Learned estimates of DFT results (not first-principles results).

ML-r2SCAN predicts that Al₆Be₄O₁₂Se (space group I4̄3m) has an ion-clamped dielectric constant (r²SCAN) of 2.8.

ML-r2SCAN predicts that Ba₂YO₄I (space group P4/mmm) has a clamped-ion dielectric permittivity ε(∞) of 4.0.

ML-HSE06 gives SrLiOF (space group P4̄m2) a clamped-ion dielectric permittivity ε(∞) of 2.7.

ML-r2SCAN and r2SCAN+rVV10 gives InTaO4 (space group P2) a clamped-ion dielectric permittivity ε(∞) of 4.5.

ML-r2SCAN gives Ni₃Na₃BSe₆N₈ (space group P1̄) a clamped-ion dielectric permittivity ε(∞) of 6.2.

ML-r2SCAN gives V₄Bi₆CaO₂₀ (space group P1̄) a clamped-ion dielectric permittivity ε(∞) of 5.0.

ML-r2SCANh gives ZnGa2GeN4 (space group I-42m) a clamped-ion dielectric permittivity ε(∞) of 5.3.

ML-HSE06 predicts that Ag2SrInCl7 (space group Imma) has a clamped-ion dielectric permittivity ε(∞) of 3.2.

ML-HSE06 predicts that Fe₁₀B₁₅Pb₆I₃O₄₃ (space group Pnn2) has a clamped-ion dielectric permittivity ε(∞) of 3.8.

ML-r2SCAN gives SrAl2As2O7 (space group R-3c) an ion-clamped dielectric constant (r²SCAN) of 2.9.

ML-r2SCANh predicts that Ca2Ta2O7 (space group Cmcm) has a clamped-ion dielectric permittivity ε(∞) of 4.0.

ML-HSE06 predicts that Ga₄In₃LiCs₂P₈ (space group I4̄m2) has a clamped-ion dielectric permittivity ε(∞) of 8.